Calculated results with some random noise added

{"compound": "monoclinic ZrO₂", "space_group": "P2₁/c", "system": "silicon atom occupying a zirconium lattice site paired with a gallium atom occupying a zirconium lattice site (Si_Zr–Ga_Zr)", "method": "approximate HSE06 hybrid DFT", "remark": "the host may rearrange around Ga_Zr–Si_Zr(+1)", "binding energy E_b (> 0 is attractive) for Ga_Zr[0] + Si_Zr[+] ⇌ (Ga_Zr-Si_Zr)[+] [eV]": 1.1}
{"compound": "monoclinic HfO₂", "space_group": "P2₁/c", "system": "titanium atom occupying a hafnium lattice site paired with a calcium atom occupying a hafnium lattice site (Ti_Hf–Ca_Hf)", "method": "approximate HSE06 hybrid DFT", "binding energy E_b (> 0 is attractive) for Ca_Hf[2−] + Ti_Hf[0] ⇌ (Ca_Hf-Ti_Hf)[2−] [eV]": 0.15}
{"compound": "α-quartz SiO₂", "space_group": "P3₂21", "system": "magnesium atom occupying a silicon lattice site paired with a carbon atom occupying an oxygen lattice site (Mg_Si–C_O)", "method": "approximate HSE06 hybrid DFT", "remark": "the host may rearrange around Mg_Si(0)", "binding energy E_b (> 0 is attractive) for C_O[0] + Mg_Si[0] ⇌ (C_O-Mg_Si)[0] [eV]": 5.06}
{"compound": "wurtzite GaN", "space_group": "P6₃mc", "system": "phosphorus atom occupying a nitrogen lattice site paired with a lithium atom occupying a gallium lattice site (P_N–Li_Ga)", "method": "approximate HSE06 hybrid DFT", "remark": "Li_Ga–P_N can rearrange into a lower defect", "trap level E_t − E_v (−/2−) [eV]": 2.41}
{"compound": "α-Al₂O₃", "system": "zinc atom occupying an aluminum lattice site paired with a fluorine atom occupying an oxygen lattice site (Zn_Al–F_O)", "method": "approximate HSE06 hybrid DFT", "binding energy E_b (> 0 is attractive) for neutral defects [eV]": 7.96}